Calculated results with some random noise added

F on O's site next to N on O's site in HfZrO4 (Pc) (an ordered alloy) was studied in approximate HSE, where its complex binding energy (> 0 is attractive) for F_O′ + N_O′ → (F_O-N_O)′′ equals 0.16 eV. Within approximate HSE, the hafnium–carbon complex (Hf_Ga–C_O) in beta-gallium oxide (No. 12) is found to have a complex binding energy (> 0 is attractive) for neutral defects of 0.07 eV. Within approximate HSE, the oxygen–silicon complex (O_i–Si_Ga) in IGZO (No. 10) (ordered alloy structure) is found to have a complex binding energy (> 0 is attractive) for n-type limit, E_F = E_c of 1.51 eV. Be on Al's site next to Zn on Al's site in wurtzite AlN (P63mc) was studied in approximate HSE, where its complex binding energy (> 0 is attractive) for Be_Al′ + Zn_Al′ → (Be_Al-Zn_Al)′′ equals -0.84 eV. The vacancy–sulfur complex (V_C–S_C) in 4H-silicon carbide was studied in approximate HSE, where its complex binding energy (> 0 is attractive) for S_C• + V_C′ → (S_C-V_C)× equals 2.18 eV. The iron–beryllium complex (Fe_Ga–Be_Ga) in wurtzite gallium nitride was studied in approximate HSE, where its complex binding energy (> 0 is attractive) for Be_Ga′ + Fe_Ga′ → (Be_Ga-Fe_Ga)′′ equals -0.24 eV. Within approximate HSE, Al on Zr's site next to Si on Zr's site in monoclinic ZrO2 (P21/c) (remark: the host may rearrange around Al_Zr–Si_Zr(+1)) is found to have a complex binding energy (> 0 is attractive) for Al_Zr× + Si_Zr• → (Al_Zr-Si_Zr)• of 1.15 eV. The lanthanum–calcium complex (La_Hf–Ca_Hf) in baddeleyite-type hafnium oxide was studied in approximate HSE (remark: the host may rearrange around Ca_Hf–La_Hf(0); the host may rearrange around Ca_Hf(0)), where its complex binding energy (> 0 is attractive) for Ca_Hf× + La_Hf× → (Ca_Hf-La_Hf)× equals 1.13 eV.